crystal & method & remark & electron barrier [eV] \\
\hline
tetragonal ZrO₂ (001) covered by Nb₂Se (001) & ML-r²SCAN+rVV10 with HSE06 band edges & this method failed a lab check & 0.95 \\
Gd₃BiO₃ (100) covered by NiSi (111) & ML-r²SCAN+rVV10 with HSE06 band edges & this method failed a lab check; 4f levels left out & 0.96 \\
Fm-3m Au(100) on Pnma Ba2GeO4(100) & ML-r²SCAN+rVV10 with HSE06 band edges & this method failed a lab check & 3.37 \\
MgI₂ (0001) covered by CaAg (010) & ML-r²SCAN+rVV10 with HSE06 band edges & this method failed a lab check & 0.07 \\